Estimates for ideal, clean interfaces

| Formula | Functional | Remark | Work of separation [J/m²] |
|---|---|---|---|
| C2/m TiO(20-1) on Pm-3m TiRu(100) | ML-r2SCAN+rVV10 | - | 3.54 |
| I4/mmm Y2BiO2(001) on Fm-3m BaO(100) | ML-r2SCAN+rVV10 | this method failed a lab check: work of separation | 1.31 |
| R-3m Sr2NBr(10-11) on Fm-3m NaCl(100) | ML-r2SCAN+rVV10 | - | 0.36 |
| Fm-3m Al(111) on R-3 ZnPdF6(0001) | ML-r2SCAN+rVV10 | this method failed a lab check: work of separation | 5.15 |
| fluorite-type NiSi2 (111) deposited on hexagonal WC (10-11) | ML-r2SCAN+rVV10 | - | 3.31 |
| rhombohedral GeSb2Te4 (0001) deposited on α-Li3N (10-10) | ML-r2SCAN+rVV10 | - | 0.62 |
| tetragonal AgGaS2 (101) deposited on cubic TiPtSn (110) | ML-r2SCAN+rVV10 | - | 1.69 |
| rhombohedral Bi (0001) deposited on tetragonal Sm2O2Te (103) | ML-r2SCAN+rVV10 | this method failed a lab check: work of separation | 0.39 |
| C15 MgCu2 (111) deposited on hexagonal Ta2AlC (0001) | ML-r2SCAN+rVV10 | - | 4.31 |
| AlB2-type YSi2 (10-10) deposited on cubic Cu3TaS4 (110) | ML-r2SCAN+rVV10 | this method failed a lab check: work of separation | 0.85 |
| L21 Co2MnSn (100) deposited on tetragonal AgLaOS (102) | ML-r2SCAN+rVV10 | this method failed a lab check: work of separation | 2.2 |
| cubic ScS (100) deposited on cubic FeNi3 (111) | ML-r2SCAN+rVV10 | - | 2.35 |
| fcc Pt (111) deposited on cubic NaBr (100) | ML-r2SCAN+rVV10 | this method failed a lab check: work of separation | 0.65 |
| face-centered cubic Ag (100) deposited on pyrochlore Gd2Ti2O7 (100) | ML-r2SCAN+rVV10 | this method failed a lab check: work of separation | 0.51 |
| Pnma Ni3B(010) on Pnma SrCO3(100) | ML-r2SCAN+rVV10 | this method failed a lab check: work of separation | 1.19 |
| monoclinic Al2O3 (100) deposited on ilmenite-type CaSnO3 (01-12) | ML-r2SCAN+rVV10 | - | 1.74 |